Machine-learning estimates, not calculations

We ran ML-r2SCAN+rVV10 on Cmcm ZrSi(001) on R-3 MgTiO3(01-12) (remark: this method failed a lab check: work of separation) and found that its work of separation is 2.02 J m-2.
We ran ML-r2SCAN+rVV10 on CoPt (001) on top of SrO (100) (remark: this method failed a lab check: work of separation) and found that its work of separation is 0.81 J m-2.
We ran ML-r2SCAN+rVV10 on CoPt (100) on top of K3As (10-10) (remark: this method failed a lab check: work of separation) and found that its work of separation is 1.48 J m-2.
We ran ML-r2SCAN+rVV10 on Fm-3m VH2(110) on Fm-3m ZrN(100) and found that its work of separation is 2.32 J m-2.
We ran ML-r2SCAN+rVV10 on Co2MnSi (111) on top of TaAs (001) and found that its work of separation is 5.02 J m-2.
When LuRh2 (100) on top of c-BN (100) is calculated with ML-r2SCAN+rVV10 (remark: this method failed a lab check: work of separation), the work of separation is 3.55 J m-2.
When P63/mcm Hf5Ge3(0001) on Im-3m Ta(111) is calculated with ML-r2SCAN+rVV10, the work of separation is 4.81 J m-2.
We ran ML-r2SCAN+rVV10 on Cu3Au (111)/B-terminated aluminium diboride-structured TiB2 (0001) (remark: this method has passed no lab check, and failed one on pairs that react) and found that its work of separation is 3.63 J m-2.